ML-hybrid DFT (HSE06) predicts that InAs3Se6 in P2_1/m, No. 11 has an estimated band gap of 0.8 eV.
an ML model of a learned potential gives a-Te56Se28Sb16 a density of 5.6 g/cm³.
ML-DFT (r2SCAN) predicts that Mg2LuN2 in R-3m, No. 166 has a shear modulus of 62 GPa.
ML-DFT (r2SCAN) predicts that Al4Nb3TaBa8O24 in P3, No. 143 has a static dielectric constant of 29.
ML-r²SCAN with HSE06's shift predicts that a-As40Te24In19S17 (remark: a learned potential made the glass; this method failed a lab check) has an estimated Tauc gap of 0.9 eV.
ML-r²SCAN with hybrid band edges predicts that a-Hf2Fe2O7 on a GaN substrate (remark: a learned potential made the glass; this method failed a lab check) has an electron barrier of 1.3 eV.
ML-r²SCAN with hybrid band edges gives a-Ta0.8Mg0.2O2.2 on a GaN substrate (remark: a learned potential made the glass; this method failed a lab check) an electron barrier of 1.5 eV.
ML-r²SCAN with HSE06 band edges predicts that oxygen-site iron (Fe_O) in ZrO2 in P4_2/nmc, No. 137 (defect formation energy minimized over growth conditions) (remark: further charges may be stable) has a formation energy with Fermi level in mid gap of 1.6 eV.
ML-r²SCAN with HSE06 band edges gives the PdBi2/c-BN (001) contact (remark: this method failed a lab check) an electron barrier of 2.9 eV.
ML-r²SCAN+rVV10 gives amorphous Mo81Ni13Al6 oxide (remark: a learned potential made the glass) a formation energy of -2.3 eV/atom.
ML-DFT (r2SCAN) predicts that Th2MgSrN4 in P-3m1, No. 164 has an electron effective mass of 0.6 m_e.
ML-hybrid DFT (HSE06) gives an arsenic self-interstitial (As_i) in Al3In2As5 in Cmc2_1, No. 36 (remark: further charges may be stable) a transition level above valence band (+1/0) of 0.7 eV.
ML-DFT (r2SCAN) gives the largely disordered Ni3Zr/a-HfSiO4 interface (remark: a learned potential made the glass) a unrelaxed work of separation of 2.5 J/m².
an ML model of the study of adsorption in HSE06 (starting from r²SCAN's structures) predicts that the (001) surface of Mg2CdO4 in I41/amd has an adsorption energy of OH by HSE06 of 1.6 eV.
ML-r²SCAN+rVV10, averaged at 300 K predicts that Sn5As2Pt3C5O30 in I-4m2, No. 119 has a mean hole mass of 9 mₑ.
ML-DFT (r2SCAN) gives Pt6CdO8 in Fm-3m, No. 225 a plasma frequency of 2.3 eV.
ML-r²SCAN+rVV10 gives MgEr2Se4 in Fd-3m, No. 227 (temp. 300 K) an isotopically pure lattice thermal conductivity of 5 W/(m K).
ML-DFT (r2SCAN) predicts that Sc-doped Ru at 600 K has a free energy of segregation to grain boundaries of -0.6 eV.
ML-DFT (r2SCAN) predicts that La3Pd4P4 in Immm has a plasma frequency of 2.5 eV.
ML-r²SCAN+rVV10 predicts that WO3 (001)/NdGa2 (0001) (remark: this method failed a lab check) has a work of separation of 3.3 J/m².
ML-DFT (r2SCAN) predicts that Ti8Sc4Zr3HfSb8 in P4/nmm, No. 129 has a bulk modulus of 104 GPa.
ML-r²SCAN+rVV10 predicts that NpCsTl2S4 in P2/m, No. 10 has a hole mass of 0.9 m_e.
ML-DFT (r2SCAN) predicts that the Co2P/Si (111) contact has an interface energy of 0.5 J/m².
ML-DFT (r2SCAN) gives Co3LaP2 in Pmmn, No. 59 a shear modulus of 82 GPa.